Surrogate-model predictions (not first-principles results):

[ML-r2SCAN] NaY2Mo2N5 (P4/nmm): elastic tensor component C11 = 382 GPa
[ML-r²SCAN+U] Ba2MnFe2(PO4)3 (C2/c): elastic tensor component C11 = 142 GPa
[ML-r2SCAN] Np2O2Br5 (Cmmm): elastic tensor component C11 = 83 GPa
[ML-r2SCAN] Ta3NiAl3Sn2 (P-62m): elastic tensor component C11 = 208 GPa
[ML-r2SCAN] MnNbGa5Co4Ir3 (Immm): elastic tensor component C11 = 319 GPa
[ML-r2SCAN] Te2IrRu (F-43m): elastic tensor component C11 = 199 GPa
[ML-r2SCAN] HfRh6In (P4/mmm): elastic tensor component C11 = 318 GPa
[ML-r2SCAN] ordered NbGa0.5Al1.5 (P63/mmc): elastic tensor component C11 = 283 GPa
[ML-r²SCAN+rVV10] ZrTiCSeS (P-3m1): elastic tensor component C11 = 221 GPa
[ML-r2SCAN] Ti2PtN (Cmcm): elastic tensor component C11 = 383 GPa
[ML-r2SCAN] CaPd2Al9 (P6122): elastic tensor component C11 = 149 GPa
[ML-r2SCAN] CaBi4O9 (P2/c): elastic tensor component C11 = 140 GPa